Rough figures, taken from calculations and perturbed at random.

Note that the approximate r²SCAN migration barrier (in all three dimensions) for Cr migration by the interstitial mechanism in AlAs (F-43m, zinc-blende, charge +1, unpaired electrons: 5) is 0.8 eV.
The valence offset (film less substrate) for an AlF3 (01-12) (R-3c)/K2PdCl4 (001) (P4/mmm) stack, according to approximate r²SCAN+rVV10 with HSE06 band edges, is -8.4 eV.
Our approximate r²SCAN estimate of the binding energy (positive if they attract) (Ga_As(0) + Ga_As(0) → Ga_As–Ga_As(0)) for Ga(As)-Ga(As) in zinc-blende GaAs is 1.00 eV.
In this work, the transition level above valence band (+1/0) for Zr(Ga)-N(O) in monoclinic Ga2O3 at the approximate r²SCAN level is 1.3 eV.
The value we adopt for the approximate HSE binding energy (positive if they attract) (between neutral defects) of S(N)-C(N) in zinc-blende BN is 6.00 eV.
Approximate HSE | Zn migration by the vacancy mechanism in BN (F-43m, zinc-blende, on B's site, paired with a vacancy of B, charge -4) (remark: The guest and the vacancy have formal charges of one sign, so they may repel, and be kept together only by the definition) | migration barrier (in all three dimensions) | 3.13 eV
For vacancy-mediated vanadium diffusion on the W sublattice in W (#229, bcc), the solute-vacancy binding energy (positive if they attract) at the approximate r²SCAN level of theory is about -0.1 eV.
